# Machine-learning estimates for known or invented materials

With ML-HSE06, we obtain for a (001) slab of magnesium pyrovanadate (Mg2V2O7) (P-1) (from the bulk band edges) an E_vac − E_VBM of 8.5 eV.
With ML-r2SCAN, we obtain for a (10-12) slab of yttrium heptatantalate (YTa7O19) (P-6c2) (from the bulk band edges) an E_vac − E_VBM of 7.7 eV.
With ML-r2SCAN+U, we obtain for Ba2 F6 Mg1(101) (I4/mmm) (from the bulk band edges) an E_vac − E_VBM of 8.1 eV.
Calculations on ordered Ga0.5Al0.5F3(10-10) (R-3) (from the bulk band edges) with ML-HSE06 yield an E_vac − E_VBM of 12.1 eV.